formula & symmetry & case & theory & remark & result \\
\hline
LiO$_{8}$Ta$_{3}$ & I4/mmm, No. 139 & - & ML-B3LYP & - & estimated energy band gap 4.65 eV \\
Te-doped hcp-Co at 600 K & - & - & ML-r2SCAN & - & Gibbs energy of GB segregation -0.77 eV \\
NaO$_{4}$ScSi & Pmc2$_{1}$, No. 26 & (001) face & ML-r2SCAN & - & surface formation energy 1.05 J/m² \\
a-SiO$_{2}$/(Nd,Sr)O$_{x}$/a-HfO$_{2}$ (Nd:Sr = 75:25 in the interlayer) & - & - & ML-r2SCAN & a learned potential made the glass; this method failed a lab check; the HfO2 is largely crystalline & ΔVt -0.774 V \\
CuCo2(P2O7)2 & Cm & - & ML-r2SCAN & - & compression modulus 78 GPa \\
Ta$_{2}$LiS$_{4}$ homobilayer & - & - & ML-r2SCAN+rVV10 & this method failed a lab check & energy per unit area required to separate the layers 0.391 J/m² \\
Mg$_{3}$PdSr & Cmcm, No. 63 & $\mathrm{V_{Pd}}^{0}$, Pd-rich chemical potentials & ML-r2SCAN & - & E$_{f}$ 2.11 eV \\
Ag$_{21}$Ba$_{31}$Ge$_{3}$In$_{7}$Pt & P4/mmm, No. 123 & - & ML-r2SCAN & - & shear modulus G 13.4 GPa \\
Cd$_{2}$O$_{4}$Si & P$\bar{3}$m1, No. 164 & (0001) face, from the bulk band edges & ML-r2SCAN & - & ionization energy 5.60 eV \\
Bi6AsO12 & R-3 & neutral O vacancy, O-rich & ML-PBEsol & - & E$_{f}$ -0.43 eV \\
BiN$_{6}$Sc$_{2}$Tl$_{3}$ & C2/m, No. 12 & - & ML-r2SCAN+rVV10 & - & estimated energy band gap 0.31 eV \\
amorphous Y59Te41 & - & - & ML-r2SCAN & a learned potential made the glass & dielectric constant κ (static) 17.9 \\
CsCa4Tl3Ag4F16 & I4mm & - & ML-HSE06 & - & estimated energy band gap 3.85 eV \\
amorphous N76P16Co8 & - & - & ML-r2SCAN & a learned potential made the glass; the modulus is about 15% above a fully relaxed glass's & modulus of elasticity in tension 61 GPa \\
AlAsSb (43.75% Sb)/ZnCdSe (62.5% Zn) heterojunction grown on AlAs$_{0.5625}$Sb$_{0.4375}$(001) & - & - & ML-HSE06 with spin–orbit coupling & this method failed a lab check & CBM of Zn$_{0.625}$Cd$_{0.375}$Se relative to AlAs$_{0.5625}$Sb$_{0.4375}$ -0.68 eV \\
SbTi & P2$_{1}$3, No. 198 & (201) face & ML-r2SCAN & - & work function φ 4.29 eV \\